# Learned estimates of DFT results for possibly hypothetical materials

Crystal	Symmetry	Case	Functional	Remark	Result
Ba2LuScH2O4	C2	-	ML-r²SCAN	-	shear modulus 55 GPa
ZrGa2–CdZnTe2(001) interface	-	-	ML-r2SCAN with HSE06 band edges	this method failed a lab check	n-type barrier height 0.71 eV
Zn9Cu2Hg4RuSe16	Cmm2	-	ML-r2SCAN+rVV10	-	estimated bandgap 0.06 eV
Y2GaAlO6	P2_1/c	300 K	ML-r²SCAN	-	κL (isotopically pure) 8.0 W m⁻¹ K⁻¹
tetragonal CdZnTe2(100) [zincblende (110)]/hexagonal ZnO(0001)A interface	-	-	ML-r2SCAN+rVV10	this method failed a lab check	work of interfacial separation 1.01 J/m²
BaSrNi2Bi4Te5Se5	P1	-	ML-r²SCAN	-	electronic part of the relative permittivity (εel) 15.7
Pb2Sn2O7	Fd-3m	-	ML-r2SCAN+rVV10	-	estimated bandgap 0.00 eV
Ti4GaSN2	P-6m2	-	ML-r²SCAN	-	compression modulus 182 GPa